Surrogate-model predictions

α-quartz SiO2 (space group P3221), nearest-neighbor pair of a Na_i interstitial and interstitial F | ML-predicted HSE06 | E_B (neutral): 6.76 eV
monoclinic HfO2 (space group P21/c), Si at a site normally held by O in the first coordination shell of In occupying one Hf site | surrogate HSE06 | binding energy (positive if they attract) (between neutral defects): 3.24 eV
4H-SiC, nearest-neighbour pair of one B atom in place of a host Si atom and a single Pt atom replacing Si | ML-predicted HSE06 (remark: shallow levels aren't counted) | (+1/0) level measured from the valence band maximum: 0.4 eV
alpha-Al2O3 (space group R-3c), complex of Be replacing an Al atom and substitutional N on the O sublattice | estimated HSE06 (remark: shallow levels aren't counted) | position of the -1/-2 level above the VBM: 3.9 eV
wurtzite AlN, B on Al's site next to Sn on Al's site | estimated HSE06 | pair binding energy (B_Al(0) + Sn_Al(-1) → B_Al–Sn_Al(-1)): 0.72 eV
ZrO2 (space group P21/c), Se_O with a neighbouring V_O carrying total charge 0, monoclinic | ML-estimated HSE06 | long-range migration barrier: 2.89 eV
silicon, La on Si's site next to interstitial Mn | surrogate HSE06 (remark: shallow levels aren't counted) | thermodynamic +2/+1 level above the valence band: 0.22 eV
β-Ga2O3, Lu on Ga's site next to Ta on Ga's site | ML-estimated HSE06 | binding energy (positive if they attract) (Lu_Ga(0) + Ta_Ga(0) → Lu_Ga–Ta_Ga(0)): 0.16 eV